Machine-learning estimates, not calculations

cubic HfRu(110)/hexagonal BaAgSb(10-12)
functional: ML-estimated r2SCAN+rVV10
remark: this method failed a lab check: work of separation
work of separation: 2 J/m²

hexagonal NbSe2(0001)/tetragonal TaO2(110)
functional: ML-estimated r2SCAN+rVV10
work of separation: 0.6 J/m²

chalcopyrite ZnSnSb2(101)/tetragonal CuBSe2(101)
functional: ML-estimated r2SCAN+rVV10
work of separation: 1 J/m²

hexagonal MgB2(10-11)/cubic NbC(100)
functional: ML-estimated r2SCAN+rVV10
work of separation: 2.1 J/m²

rhombohedral LaCuO3(01-12)/hexagonal PtSb(10-10)
functional: ML-estimated r2SCAN+rVV10
work of separation: 2 J/m²

tetragonal CuAl2(211)/cubic LaN(100)
functional: ML-estimated r2SCAN+rVV10
remark: this method failed a lab check: work of separation
work of separation: 1.9 J/m²

orthorhombic CsCuO(010)/tetragonal RbAlF4(100)
functional: ML-estimated r2SCAN+rVV10
work of separation: 0.6 J/m²

tetragonal W2B(211)/fcc Pb(111)
functional: ML-estimated r2SCAN+rVV10
work of separation: 2.4 J/m²